Surrogate-model predictions

ScAl3C3(0001) on La2O2S(0001)
functional: ML-r²SCAN+rVV10
work per unit area to separate the interface into two free surfaces: 1.6 J m-2

Sn(110) on TiRe(110)
functional: ML-r²SCAN+rVV10
work per unit area to separate the interface into two free surfaces: 3.3 J m-2

RuTe2(100) on AgScO2(01-12)
functional: ML-r²SCAN+rVV10
work per unit area to separate the interface into two free surfaces: 0.6 J m-2

R-3m Ti5Al2C3(0001) on Pnma CsPbBr3(010)
functional: ML-r²SCAN+rVV10
remark: this method failed a lab check: work of separation
work per unit area to separate the interface into two free surfaces: 2.1 J m-2

LaNi2(100) on LaCu2(10-11)
functional: ML-r²SCAN+rVV10
work per unit area to separate the interface into two free surfaces: 2.5 J m-2

Pm-3m ScF3(110) on P-3m1 Cs2PtC2(10-10)
functional: ML-r²SCAN+rVV10
work per unit area to separate the interface into two free surfaces: 0.4 J m-2

Rh(100) on YB12(100)
functional: ML-r²SCAN+rVV10
work per unit area to separate the interface into two free surfaces: 5.8 J m-2

P63/mmc Ti(10-10) on Cmcm InPO4(112)
functional: ML-r²SCAN+rVV10
remark: this method failed a lab check: work of separation
work per unit area to separate the interface into two free surfaces: 3.2 J m-2